Estimates, from a fitted model

# ML-estimated energy gap [electronvolts]
LiBeGaF6 9.47
TlInO$_{2}$ (I$\bar{4}$2d, No. 122) 2.47
Zn$_{0.97}$Mg$_{0.03}$As$_{2}$F$_{12}$ 7.21
Si$_{2}$As$_{2}$Te$_{2}$Se$_{3}$ 1.27
NaCdP$_{0.9}$Sn$_{0.1}$S$_{4}$ 3.06
RbEuGeSe$_{4}$ 1.39
K2TlMoAsS5 1.90
Cd$_{3}$PI$_{3}$ 2.38
Eu$_{2}$Te$_{5}$S$_{13}$ 1.26
Sr$_{8.007}$Ge$_{2.043}$Bi$_{7.949}$Se$_{19.2}$S$_{4.8}$ 0.80
Al$_{0.97}$B$_{0.05}$In$_{1.96}$Ga$_{1.02}$Sb$_{4}$ 0.63
P$_{0.05}$As$_{1.95}$S$_{3}$ 2.53
EuO2 2.31
P-1 AgBiP2O5.8N0.2 3.02
B$_{0.9}$Si$_{0.1}$ 1.88
RbCoSe$_{2}$O$_{7}$ 3.52